# Surrogate-model predictions (not simulated directly)

Q: What does ML-RPBE give for the (10-10) surface of Sr2PtC2 [P-3m1]?
A: The adsorption energy of N by RPBE is 0.53 eV.

Q: What does ML-r²SCAN give for the (10-11) surface plane of LaMg2 [P6_3/mmc, #194]?
A: The surface energy is 0.88 J/m².

Q: What does ML-r²SCAN give for Co–Ge–C–H glass (10 at.% Co, 64 at.% Ge, 10 at.% C and 16 at.% H, 2.010 g/cm3) (remark: a learned potential made the glass)?
A: The static dielectric constant is 19.0.

Q: What does ML-r2SCAN+rVV10 with HSE06 band edges give for cubic RbCaF3(100) grown on rhombohedral RbTbS2(10-14) (remark: 4f levels left out)?
A: The valence offset (film less substrate) is -4.53 eV.